Rough figures, taken from calculations and perturbed at random

| Crystal | Symmetry | System | Theory | Remark | Result |
|---|---|---|---|---|---|
| α-Al2O3 | R-3c | complex of substitutional La on the Al site and substitutional Si on the Al site at nearest-neighbour separation | approximate HSE06 | - | +2/+1 ionization level above the VBM 0.52 eV |
| 4H-SiC | - | one P atom in place of a host C atom in the first coordination shell of a vacancy on the C sublattice | approximate HSE06 | - | thermodynamic charge transition level (+3/+2) from the valence band 0.76 eV |
| monoclinic Ga2O3 | - | In on Ga's site next to interstitial O | approximate HSE06 | - | 0/-2 level, VBM-referenced 3.27 eV |
| β-Si3N4 | - | complex of a H_i interstitial and an extra, interstitial oxygen atom | approximate HSE06 | the host may rearrange around H_i–O_i(-1) | transition level above valence band (-1/-3) 4.95 eV |
| monoclinic HfO2 | - | nearest-neighbour pair of In on the Hf sublattice and a single Si atom replacing Hf | approximate HSE06 | some electrons of In_Hf–Si_Hf(-2) may be the host's own; some electrons of In_Hf–Si_Hf(-3) may be the host's own | thermodynamic charge transition level (-2/-3) from the valence band 5.26 eV |